Estimates from a network trained on simulations for possibly hypothetical materials

TiCr2C2 [P-3m1], (01-11) surface by ML-r²SCAN -> work function 4.0 eV
monoclinic Ti₈C₄N₃ [C2/m], (100) slab by ML-r²SCAN -> work function 3.6 eV
hexagonal Mg₂RuAl₃ [P6₃/mmc], (101̄0) slab by ML-r²SCAN -> work function 3.8 eV
tetragonal V₃P [P4₂/n], (001) slab by ML-r2SCAN+rVV10 -> work function 4.2 eV
cubic Sc₂CoRu [Fm3̄m], (110) slab by ML-r²SCAN -> work function 4.0 eV
hexagonal Nb₅Si₃B [P6₃/mcm], (112̄0) slab by ML-r²SCAN -> work function 4.5 eV
Pr2Pd2Ga [P4/mbm], (100) surface by ML-r²SCAN -> work function 3.4 eV
Ca7LaHf8Ir8 [Cmmm], (001) surface by ML-r²SCAN -> work function 2.7 eV
cubic Ti₂WGa [Fm3̄m], (110) slab by ML-r²SCAN -> work function 4.6 eV
tetragonal Pt₅SnSi [P4/mmm], (110) slab by ML-r²SCAN -> work function 4.9 eV
ScV2 [Fd-3m], (100) surface by ML-r²SCAN -> work function 3.4 eV
tetragonal Ta₃TiMn₄Re₈ [I4̄2m], (103) slab by ML-r²SCAN -> work function 4.3 eV
tetragonal La₂BiO₂ [I4/mmm], (102) slab by ML-r²SCAN -> work function 3.1 eV
ThPt5Sn [Pnma], (101) surface by ML-r2SCAN+rVV10 -> work function 4.7 eV
Mn7Si12 [I4122], (001) surface by ML-r²SCAN -> work function 4.3 eV
tetragonal LaRuGaN [P4/nmm], (100) slab by ML-r²SCAN -> work function 3.3 eV